Surrogate-model predictions

We ran estimated r²SCAN+rVV10 on PdCoO₂(01-12) on a BaGeO₃(001) substrate (remark: this method failed a lab check: work of separation) and found that its ideal work of separation is 0.8 J/m^2.